formula	space group	theory	C12 [GPa]
Cu2 S2 Tl1	I4/mmm	ML-r2SCAN	30
B1 F5 K1	P4/n	ML-r2SCAN	13